ML estimates for possibly hypothetical materials.

ML-r2SCAN run on AsGa2Nb6 [P-62m, hexagonal] finished: cohesive energy = 5.64 eV/atom
ML-r2SCAN run on Ir2NiSc3Ti2Zr [Amm2, orthorhombic] finished: Young's modulus = 124 GPa